Machine-learned estimates follow: all values approximate what the named method would give, and none is a calculation or measurement. Some random noise has been added.

At the ML-predicted r2SCAN level, the film-substrate work of separation (including relaxation, with the impurity remaining on the surface where it is more stable) for Ta(110) on rhombohedral trifluoride-type AlF3(10-10) with P at 5.0 atoms per nm² between them (remark: not checked against measurements) is 0.0 J/m2.
At the ML-predicted r2SCAN+rVV10 level, the relaxed work of adhesion for the Cu(111)/rock salt-type ZrN(110) boundary decorated with P at 6.8 atoms per nm² (remark: this method has passed no lab check, and failed one on pairs that react) is 2.1 J/m².
If ML-predicted r2SCAN+rVV10 is used for V(110) on spinel-type MgAl2O4(001) with O at 3/4 monolayer coverage between them (remark: this method failed a lab check: a work of adhesion's change between two substrates), the resulting relaxed work of separation (cost per unit area of detaching the film, with the impurity on the more favourable face) is 0.63 J/m².
The ML-predicted r2SCAN+rVV10 relaxed separation work for an overlayer of Au(001) on SiO2(101) (α-cristobalite structure) with 10.6 atoms of O per square nanometre at the buried interface (remark: this method failed a lab check: a work of adhesion's change between two substrates) is 0.2 J/m2.
For a layer of Al(001) on a substrate of aluminium diboride-type MgB2(10-11) with an amount of Cl equivalent to 1.12 ML sandwiched between them (remark: not checked against measurements), ML-predicted r2SCAN gives the relaxed separation work as 2.3 J/m².
The predicted work of separation (relaxed, with the impurity staying on whichever surface gives the lower energy) for Pb(111) bonded to CrB-type NbB(010) with B at 0.55 monolayer coverage in between (remark: not checked against measurements), using ML-predicted r2SCAN, is 1.57 J/m².
Note on the W(110)/ZrO2(101) (tetragonal zirconia structure) stack with 4.4e14 atoms/cm² of H between the layers (remark: this method failed a lab check: a work of adhesion's change between two substrates): separation energy per unit area (after relaxation, impurity kept on the side that minimizes the energy) with ML-predicted r2SCAN+rVV10 is about 1.6 J/m2.
ML-predicted r2SCAN+rVV10 puts the work of separation after relaxation for a film of Cr(110) on Ta2C(0001) (anti-CdI2 structure) with 4.4 atoms/nm² of C at the interface (remark: this method has passed no lab check, and failed one on pairs that react) at 5.61 J/m2.
We consider a film of Sc(0001) on TaN-ended Ta2N(11-21) (ε-Fe2N structure) with an amount of C equivalent to 0.55 ML at the interface (remark: not checked against measurements), for which the ML-predicted r2SCAN relaxed work of separation is 3.64 J/m².
The ML-predicted r2SCAN+rVV10 result for the work of separation after relaxation of the interface between Tl(0001) and ZrO2(-111) (baddeleyite structure) containing 1.4e15 atoms/cm² of S (remark: this method failed a lab check: a work of adhesion's change between two substrates) is about 0.3 J/m².
The value we adopt for the ML-predicted r2SCAN relaxed film-substrate work of separation of a film of Al(111) on Nb-ended aluminium diboride-type NbB2(0001) with a sheet density of 1.0e15 F atoms per cm² at the interface (remark: not checked against measurements) is 0.53 J/m².
Note that the ML-predicted r2SCAN+rVV10 film-substrate work of separation (including relaxation, with the impurity remaining on the surface where it is more stable) for the Ag(001)/tetragonal zirconia-type ZrO2(101) boundary decorated with B at a dose of 2.9e14 cm^-2 (remark: this method failed a lab check: a work of adhesion's change between two substrates) is 0.9 J/m2.
The entry for the In(101)-on-B-ended TaB2(0001) (aluminium diboride structure) interface carrying 10.8 atoms/nm² of H (remark: not checked against measurements) records the ML-predicted r2SCAN relaxed separation work (lower of the values for leaving the impurity on the film or on the substrate) as 0.0 J/m2.
If ML-predicted r2SCAN is used for the Pd(111)/orthorhombic perovskite-type SrSnO3(001) interface after the addition of 5.4e14 atoms/cm² of F (remark: not checked against measurements), the resulting relaxed work of separation is 1.7 J/m².
